Surrogate-model predictions

When a hexagonal TiB$_{2}$(10$\bar{1}$2)/half-Heusler YNiSb(110) junction is calculated with ML-predicted r2SCAN+rVV10 (remark: this method failed a lab check: work of separation), the work of separation per unit area is 3.08 J m⁻².

We ran ML-predicted r2SCAN+rVV10 on a B2 VTc(110)/orthorhombic GeSe(001) junction (remark: this method failed a lab check: work of separation) and found that its work of separation per unit area is 2.32 J m⁻².

We ran ML-predicted r2SCAN+rVV10 on a B2 TbMg(110)/orthorhombic CrB(111) junction and found that its work of separation per unit area is 3.03 J m⁻².

When a cubic Nb$_{3}$Sn(111)/tetragonal WSi$_{2}$(110) junction is calculated with ML-predicted r2SCAN+rVV10, the work of separation per unit area is 3.98 J m⁻².

When a tetragonal WSi$_{2}$(110)/rock-salt HoS(100) junction is calculated with ML-predicted r2SCAN+rVV10, the work of separation per unit area is 1.93 J m⁻².

When an orthorhombic PtGe(101)/rhombohedral Sb$_{2}$Te$_{2}$Se(0001) junction is calculated with ML-predicted r2SCAN+rVV10 (remark: this method failed a lab check: work of separation), the work of separation per unit area is 0.77 J m⁻².

We ran ML-predicted r2SCAN+rVV10 on an orthorhombic TiSi(001)/rhombohedral KLaO$_{2}$(0001) junction (remark: this method failed a lab check: work of separation) and found that its work of separation per unit area is 0.58 J m⁻².

When a rock-salt TbTe(100)/tetragonal HfSiS(001) junction is calculated with ML-predicted r2SCAN+rVV10, the work of separation per unit area is 0.64 J m⁻².